Q: What does ML-r2SCAN with HSE06 band edges give for V<sub>Sc</sub> in Sc<sub>2</sub>Se<sub>3</sub> (C2/m) (in the growth limit that most favours this defect) (remark: further charges may be stable)?
A: The formation energy with Fermi level at valence band top (charge 0) is 2.33 eV.

Task: estimate the ML-DFT (r2SCAN) result for HfZr<sub>3</sub>Si<sub>4</sub> (Pm).
Answer: resistivity times mean free path along best axis 31.4 ×10⁻¹⁶ Ω m²

Q: What does ML-DFT (r2SCAN) give for ScZrNi (Cm)?
A: The mean sound speed is 2.85 km/s.

Task: estimate the ML-DFT (r2SCAN) result for W2Mo6OsC9 (P-62m).
Answer: colour CIELAB (L*) 75.6

Task: estimate the ML-hybrid DFT (HSE06) result for the (010) surface of Y<sub>6</sub>RuI<sub>10</sub> (P-1) (from the bulk band edges).
Answer: electron affinity 3.59 eV

Task: estimate the ML-DFT (r2SCAN) result for Ca<sub>2</sub>Zn<sub>10</sub>Cu<sub>3</sub>Ag<sub>7</sub>Pt<sub>8</sub> (Amm2).
Answer: interband ε2 (3 eV) 8.9

Task: estimate the ML-r2SCAN with HSE06 band edges result for Cd<sub>Nb</sub> in BaNbSbO<sub>6</sub> (P-31c) (remark: further charges may be stable).
Answer: transition level below conduction band (0/-1) 2.64 eV

Q: What does ML-DFT (r2SCAN) give for ScSi2 (P6/mmm)?
A: The interband ε2 (3 eV) is 15.3.

Q: What does ML-DFT (r2SCAN) give for Cs<sub>4</sub>K<sub>2</sub>Zr<sub>3</sub>Br<sub>6</sub>Cl<sub>12</sub> (Fm-3m)?
A: The cohesive energy is 3.79 eV/atom.

Q: What does ML-DFT (r2SCAN) give for In<sub>8</sub>As<sub>7</sub>N (Fm-3m)?
A: The reflectance (450 nm) is 53.3 %.

Q: What does ML-DFT (r2SCAN) give for Pr<sub>2</sub>CuMg (P4/mmm)?
A: The Young's modulus is 52 GPa.

Q: What does ML-DFT (r2SCAN) give for C2RuS4 (P-1)?
A: The highest phonon frequency is 1284 cm-1.